Calculated results with some random noise added

compound, space group, case, method, remark, result
fcc Rh, -, Si substituting Rh and migrating via a Rh vacancy, approximate r2SCAN, -, kinetic barrier to long-range diffusion (in all three dimensions) 1.22 eV
4H-SiC, -, 0 state of Pt interstitial, approximate r2SCAN, -, migration barrier (within the (0 0 1) plane) 0.89 eV
ZnSe, -, "interstitial B atoms with charge +1, zinc-blende", approximate r2SCAN, -, hopping barrier for long-range diffusion (in all three dimensions) 0.4 eV
Ge, -, "Cl(i), q = +1, diamond-cubic", approximate r2SCAN, -, diffusion barrier (in all three dimensions) 1.85 eV
Ga2O3, C2/m, "interstitial Co diffusion, β-phase, charge +3", approximate HSE06, "r2SCAN's barrier changed by -0.31 eV from the smaller supercell to the larger, so it may not be converged in the cell's size; At the highest saddle the closed shell isn't the lowest electronic state; If the spin changes on the way, to 4 unpaired electrons, the barrier in r2SCAN in the smaller cell could be as low as 1.05 eV; In r2SCAN, in the smaller cell, this record's own spin lies at only 0.96 eV at the highest saddle of the path with 4 unpaired electrons; If the spin changes on the way, to 2 unpaired electrons, the barrier in r2SCAN could be as low as 0.83 eV; If the spin changes on the way, to 2 unpaired electrons, the barrier in HSE06 could be as low as 0.78 eV; In r2SCAN, in the smaller cell, this record's own spin lies at only 0.80 eV at the highest saddle of the path with 2 unpaired electrons", long-range migration barrier (along [0 1 0]) 2.07 eV
Si2N2O, Cmc21, "interstitial Fe diffusion, orthorhombic, charge +2, unpaired electrons: 4", approximate HSE06, -, migration enthalpy (along [0 0 1]) 0.81 eV
rock-salt MgO, -, K in interstitial configuration with charge +1, approximate HSE06, "The lowest form's or the saddle's largest moves, in the smaller cell and then in HSE06, add up to over 0.8 Å, so HSE06's value is less sure", diffusion barrier (in all three dimensions) 1.28 eV
zinc-blende InP, -, +3 state of Sb atom at an interstitial site, approximate HSE06, -, long-range migration barrier (in all three dimensions) 1.02 eV
GaN, -, "vacancy-assisted Hf on Ga sites (with V_Ga), q = -2, wurtzite", approximate HSE06, -, hopping barrier for long-range diffusion (within the (0 0 1) plane) 2.53 eV
In2O3, -, "Ni interstitial in charge state +2, bixbyite, unpaired electrons: 2", approximate HSE06, -, migration enthalpy (in all three dimensions) 0.93 eV
Al2O3, -, "interstitial Cr [+3], θ-phase, unpaired electrons: 3", approximate r2SCAN, "r2SCAN's barrier changed by +0.47 eV from the smaller supercell to the larger, so it may not be converged in the cell's size; In r2SCAN a form with the displaced host atom further from the guest, or the host further rearranged, lies up to 0.2 eV below the lowest compact form", migration energy (along [0 1 0]) 1.81 eV
Si, -, "Be on interstitial sites carrying total charge +2, diamond-cubic", approximate r2SCAN, "The lowest form's or the saddle's largest moves, in the smaller cell and then in HSE06, add up to over 0.8 Å, so HSE06's value is less sure", migration enthalpy (in all three dimensions) 0.73 eV
ZnO, P63mc, "+1 state of Ag_int, wurtzite", approximate r2SCAN, -, migration barrier (within the (0 0 1) plane) 0.57 eV
wurtzite AlN, -, Zn atom at an interstitial site carrying total charge +2, approximate r2SCAN, -, migration barrier (within the (0 0 1) plane) 0.34 eV
Co, -, "interstitial C atom, hcp", approximate r2SCAN, -, diffusion barrier (within the (0 0 1) plane) 1.26 eV
bulk 2H-WSe2, -, "Na_i, q = +1", approximate HSE06, "r2SCAN's barrier changed by -0.11 eV from the smaller supercell to the larger, so it may not be converged in the cell's size", kinetic barrier to long-range diffusion (within the (0 0 1) plane) 1.53 eV
"In0.5Ga0.5As, with In and Ga in alternate (001) planes (the real alloy is mostly random)", -, "Mn(i) with charge +2, unpaired electrons: 5", approximate r2SCAN, -, rate-limiting migration barrier (within the (0 0 1) plane) 0.59 eV
YF3, Pnma, "interstitial As diffusion, orthorhombic, charge -1", approximate HSE06, -, long-range migration barrier (in all three dimensions) 0.99 eV
SnO, P4/nmm, "Cl in interstitial configuration, q = +1, tetragonal", approximate HSE06, -, rate-limiting migration barrier (within the (0 0 1) plane) 1.38 eV
HfSiO4, -, "+3 state of Ga in interstitial configuration, zircon-type", approximate HSE06, -, activation energy for migration (along [0 0 1]) 0.54 eV
SnO2, -, "interstitial S in the +2 charge state, rutile", approximate r2SCAN, -, diffusion barrier (along [0 0 1]) 1.31 eV
rutile GeO2, -, interstitial Ti atom in charge state +4, approximate r2SCAN, "In r2SCAN a form with the displaced host atom further from the guest, or the host further rearranged, lies up to 0.3 eV below the lowest compact form", migration barrier (along [0 0 1]) 1.04 eV